Machine-learning estimates for possibly hypothetical materials (not simulated directly).

With ML-r²SCAN, we obtain for rhombohedral ordered Ba<sub>0.8</sub>Sr<sub>0.2</sub>ZrO<sub>3</sub> in R-3m an ε<sub>∞</sub> (r2SCAN) of 4.47. Calculations on orthorhombic CsTeF<sub>5</sub> (caesium pentafluorotellurate(IV)) in Pbcm with ML-r2SCAN and r2SCAN+rVV10 yield an ε<sub>inf</sub> of 2.24. With ML-HSE, we obtain for trigonal Ge<sub>5</sub>OSe<sub>4</sub> in P-3 an ε<sub>inf</sub> of 10.6. Calculations on MgMn3Te4 in P-4m2 with ML-HSE yield an ε<sub>inf</sub> of 5.74. With ML-r2SCAN and r2SCAN+rVV10, we obtain for hexagonal Ca<sub>3</sub>Ge<sub>3</sub>LiP<sub>7</sub>Sn in P6<sub>3</sub>mc an ε<sub>inf</sub> of 9.9. With ML-HSE, we obtain for orthorhombic lutetium titanium lead oxide LuTi<sub>6</sub>Pb<sub>2</sub>O<sub>17</sub> in Ama2 an ε<sub>inf</sub> of 5.76. Calculations on BaSrGeO4 in C2/c with ML-HSE yield an ε<sub>inf</sub> of 3.17. Calculations on triclinic ordered Sr<sub>0.5</sub>Ca<sub>0.5</sub>HfFe<sub>3</sub>Bi<sub>3</sub>O<sub>12</sub> in P1 with ML-r2SCAN+U and HSE06 yield an ε<sub>inf</sub> of 5.44. With ML-r2SCANh, we obtain for NaCl-type radium oxide an ε<sub>inf</sub> of 3.95. Calculations on tetragonal BiCa<sub>4</sub>OP in I4mm with ML-HSE yield an ε<sub>inf</sub> of 7.31. Calculations on Y2Zn2O5 in Pna21 with ML-r2SCANh yield an ε<sub>inf</sub> of 3.71. Calculations on monoclinic AgGaMoO<sub>11</sub>Se<sub>2</sub> in Pc with ML-r2SCAN+U and HSE06 yield an ε<sub>inf</sub> of 3.66. With ML-r2SCAN+U and HSE06, we obtain for monoclinic rubidium iron iridium oxide RbFeIrO<sub>6</sub> in C2 an ε<sub>inf</sub> of 5.95. With ML-r2SCAN+U and HSE06, we obtain for trigonal barium hafnium tin oxide Ba<sub>8</sub>HfSn<sub>7</sub>O<sub>24</sub> in P312 an ε<sub>inf</sub> of 3.94. Calculations on TlB7P8S32 in I-4 with ML-r²SCAN yield an ε<sub>∞</sub> (r2SCAN) of 5.34. With ML-r²SCAN, we obtain for Na3Li3Ta2O8 in P3 an ε<sub>inf</sub> of 2.99.